# Output of a DFT surrogate for materials that may not exist (not simulated directly)

ML-r2SCAN+rVV10 gives triclinic Mo2F13 (No. 2) a modulus of rigidity of 6.6 GPa.
ML-r2SCAN+rVV10 gives monoclinic Zr14Si2As3C7 (No. 6) a modulus of rigidity of 111 GPa.
ML-r2SCAN predicts that Ca2Ir2ZnSn3 (Cm) has a modulus of rigidity of 37.0 GPa.
ML-r2SCAN predicts that hexagonal Sn3PtRu2Mg3 (No. 189) has a modulus of rigidity of 49 GPa.
ML-r2SCAN predicts that hexagonal Rb3KSb2H6O6 (No. 173) has a modulus of rigidity of 8.8 GPa.
ML-r2SCAN predicts that cubic IrCoTi2 (No. 225) has a modulus of rigidity of 85 GPa.
ML-r2SCAN predicts that monoclinic Ta2HfY2Ge4 (No. 14) has a modulus of rigidity of 85 GPa.
ML-r2SCAN+U gives orthorhombic V3Mg2BiO12 (No. 36) a modulus of rigidity of 39.2 GPa.
ML-r2SCAN+rVV10 predicts that triclinic Zn2SeSF4 (No. 2) has a modulus of rigidity of 16.3 GPa.
ML-r2SCAN predicts that orthorhombic In3AgLa2 (No. 25) has a modulus of rigidity of 32.8 GPa.
ML-r2SCAN predicts that Ti4CuAu3 (Pmmn) has a modulus of rigidity of 53 GPa.
ML-PBEsol predicts that monoclinic Pt2Y6N (No. 14) has a modulus of rigidity of 29.0 GPa.